{"compound": "orthorhombic Sc3BSe6", "space_group": "Cmc2_1", "method": "ML-r²SCAN+rVV10", "valence-band density-of-states effective mass [mₑ]": 1.33}
{"compound": "RbCaTlBr6", "space_group": "P312", "method": "ML-r²SCAN+rVV10", "valence-band density-of-states effective mass [mₑ]": 13.5}